Estimates from a network trained on simulations.

TiBCr2Ge2 [P-4m2] by ML-DFT-r2SCAN → predicted band gap 0.0 eV
crystalline MoHfC2 on amorphous HfO2 by ML-DFT-r2SCAN (remark: a learned potential made the glass) → unrelaxed work of separation 1.9 J/m²
amorphous Si0.5Ca0.29B0.21O0.89N0.48 by ML-DFT-r2SCAN (remark: a learned potential made the glass) → static dielectric constant 8
U5Cu6As10Au4 [P63/mmc], one arsenic and one copper atom with their lattice sites swapped, charge: 0 by ML-DFT-r2SCAN → energy to exchange two nearby atoms 1.8 eV
Na2Pb3S4 [Imm2] by ML-r²SCANh → electronic permittivity 8.0
BaCa3Pt [I4mm], Pt and Ca on each other's sites, charge: 0 by ML-r²SCAN+rVV10 → energy to exchange two nearby atoms 3.0 eV
Al4ZrO8 [C2/m], aluminum-on-zirconium antisite by ML-DFT-HSE06 (remark: further charges may be stable) → transition level above valence band (0/-1) 1.1 eV
Sr3Sn2Ga [P4/mmm] by ML-DFT-r2SCAN → shear modulus 22 GPa
Ba3WO6 [P21/c] by ML-r²SCAN+U → bulk modulus 102 GPa
cubic Nb3Ge (100)/tetragonal AuI (001) by ML-r²SCAN+rVV10 with HSE06 band edges (remark: this method failed a lab check) → electron barrier 1.7 eV
Cs2BaPb2S4 [C2/m], neutral vacancy on the barium sublattice, Ba-rich by ML-DFT-r2SCAN → formation energy 6.4 eV
CuPd (110)/thortveitite-structured Y2Si2O7 (111) interface by ML-r²SCAN+rVV10 with HSE06 band edges → electron barrier 2.9 eV
La2Pt3CuZn4 [Pmm2] by ML-DFT-HSE06 → predicted band gap 0.0 eV
Fe2Ta2S7 [Pma2], one tantalum and one iron atom with their lattice sites swapped, charge: 0 by ML-r²SCAN+U → energy to exchange two nearby atoms 1.3 eV
In0.125Ga0.875P/AlAs0.875P0.125 on AlAs0.625P0.375(001) by ML-HSE06 with spin–orbit coupling (remark: this method failed a lab check) → hole barrier from the first layer into the second 0.2 eV
KHg2AlTe4 [I222], (011) surface by ML-DFT-r2SCAN → surface energy 0.2 J/m2